At the ML-r²SCAN+rVV10 with HSE06 band edges level, R-3m RbLuS2(10-14) on Pnma GeSe(001) shows a valence-band offset (film minus the substrate) of -1.09 eV. According to ML-r²SCAN+rVV10 with HSE06 band edges, orthorhombic AlGaN$_2$(110) [wurtzite (10-10)] covered by cubic CrN(100), coincidence cell 2 has a valence-band offset (film minus the substrate) of 1.36 eV. At the ML-r²SCAN+rVV10 with HSE06 band edges level, hexagonal SrCuAs(0001) covered by monoclinic MgMoO$_4$(010) shows a valence-band offset (film minus the substrate) of -4.56 eV. According to ML-r²SCAN+rVV10 with HSE06 band edges, Fm-3m MgO(100) on I41/amd ZrSiO4(110) has a valence-band offset (film minus the substrate) of 1.80 eV. At the ML-r²SCAN+rVV10 with HSE06 band edges level, tetragonal Sr$_3$SiO$_5$(110) covered by cubic NaCl(100) shows a valence-band offset (film minus the substrate) of -2.35 eV. According to ML-r²SCAN+rVV10 with HSE06 band edges, trigonal SiO$_2$(10$\bar{1}$0) covered by orthorhombic Ca$_3$VN$_3$(100) has a valence-band offset (film minus the substrate) of 4.44 eV. At the ML-r²SCAN+rVV10 with HSE06 band edges level, trigonal CaMg$_2$Bi$_2$(0001) covered by tetragonal Cu$_2$CdSnS$_4$(001) shows a valence-band offset (film minus the substrate) of -1.60 eV. According to ML-r²SCAN+rVV10 with HSE06 band edges, C2/c SrGa4O7(100) on I4122 CdAs2(110) has a valence-band offset (film minus the substrate) of -2.41 eV. At the ML-r²SCAN+rVV10 with HSE06 band edges level, tetragonal CdZnTe$_2$(100) [zincblende (110)] covered by cubic C(111) shows a valence-band offset (film minus the substrate) of -0.42 eV. At the ML-r²SCAN+rVV10 with HSE06 band edges level, tetragonal Bi$_2$OS$_2$(001) covered by rhombohedral NaHoS$_2$(10$\bar{1}$4) (remark: 4f levels left out) shows a valence-band offset (film minus the substrate) of -0.46 eV. According to ML-r²SCAN+rVV10 with HSE06 band edges, orthorhombic Si$_2$N$_2$O(110) covered by tetragonal LiOH(001) has a valence-band offset (film minus the substrate) of -1.70 eV. According to ML-r²SCAN+rVV10 with HSE06 band edges, orthorhombic MoO$_3$(100) covered by orthorhombic Rb$_2$PtS$_2$(001) has a valence-band offset (film minus the substrate) of 2.42 eV. According to ML-r²SCAN+rVV10 with HSE06 band edges, tetragonal CuInS$_2$(103) covered by rhombohedral RbNdSe$_2$(10$\bar{1}$4), coincidence cell 2 (remark: 4f levels left out) has a valence-band offset (film minus the substrate) of -0.38 eV. At the ML-r²SCAN+rVV10 with HSE06 band edges level, rhombohedral RbErO$_2$(0001) covered by rhombohedral AlF$_3$(10$\bar{1}$1) (remark: 4f levels left out) shows a valence-band offset (film minus the substrate) of -7.25 eV. According to ML-r²SCAN+rVV10 with HSE06 band edges, cubic TiPtGe(110) covered by rhombohedral Cs$_2$O(0001) has a valence-band offset (film minus the substrate) of 0.19 eV. According to ML-r²SCAN+rVV10 with HSE06 band edges, orthorhombic LiB$_3$O$_5$(100) covered by cubic ZnS(100) has a valence-band offset (film minus the substrate) of 3.51 eV. According to ML-r²SCAN+rVV10 with HSE06 band edges, sillenite-type Bi$_{12}$GeO$_{20}$(100) covered by columbite-type MgNb$_2$O$_6$(100), coincidence cell 2 has a valence-band offset (film minus the substrate) of -0.81 eV. According to ML-r²SCAN+rVV10 with HSE06 band edges, tetragonal CuBSe$_2$(101) covered by cubic CuCl(110) has a valence-band offset (film minus the substrate) of -0.43 eV. According to ML-r²SCAN+rVV10 with HSE06 band edges, a rhombohedral lithium cobalt oxide (0001)/indium monoselenide (0001) (P-6m2) stack has a valence-band offset (film minus the substrate) of -0.23 eV. At the ML-r²SCAN+rVV10 with HSE06 band edges level, SiC(100) [F$\bar{4}$3m] covered by trigonal CuScS$_2$(11$\bar{2}$0), coincidence cell 2 shows a valence-band offset (film minus the substrate) of 0.72 eV. According to ML-r²SCAN+rVV10 with HSE06 band edges, cubic GaP(110) covered by hexagonal CuScO$_2$(11$\bar{2}$0) has a valence-band offset (film minus the substrate) of -0.73 eV. According to ML-r²SCAN+rVV10 with HSE06 band edges, trigonal MgO$_2$H$_2$(0001) covered by monoclinic ZnSiO$_3$(100) has a valence-band offset (film minus the substrate) of 0.81 eV. At the ML-r²SCAN+rVV10 with HSE06 band edges level, rhombohedral UO$_2$F$_2$(0001) covered by tetragonal BaWO$_4$(112) shows a valence-band offset (film minus the substrate) of 1.30 eV. According to ML-r²SCAN+rVV10 with HSE06 band edges, cubic Si(110) covered by cubic antiperovskite K$_3$OI(100), coincidence cell 2 has a valence-band offset (film minus the substrate) of -1.01 eV.